# Estimates from a network trained on simulations for known or invented materials (not simulated directly)

ML-HSE06 with spin–orbit coupling run on Cd0.625Mg0.375Te/Cd0.3125Mg0.6875Te on CdTe(001) (remark: this method failed a lab check) finished: valence band offset of Cd0.625Mg0.375Te with respect to Cd0.3125Mg0.6875Te = 0.20 eV
ML-r²SCAN run on Sr2IrPdGa4 (Amm2) finished: unscreened plasma frequency = 4.25 eV
ML-r²SCAN run on H3Ti (Pm-3m) finished: bulk modulus K = 132 GPa
ML-r2SCAN+rVV10 run on a-HfO2-Na2O-Ta2O5 (22.2 mol% Na2O and 16.7 mol% Ta2O5, balance HfO2) (remark: a learned potential made the glass) finished: formation energy per atom = -3.24 eV atom⁻¹
ML-r2SCAN+rVV10 run on C6H10AuCl (112) (P4_1), from the bulk band edges finished: VBM depth below vacuum = 6.08 eV
ML-r2SCAN+rVV10 run on a-Ge5S11Sb32Se52 (remark: a learned potential made the glass) finished: elastic modulus (E) = 18.6 GPa
ML-r²SCAN run on Ti2PBa2 (R-3m), (0001) surface finished: WF = 2.95 eV
ML-HSE run on Gd2S6O21 (-111) (P-1), from the bulk band edges finished: VBM depth below vacuum = 9.98 eV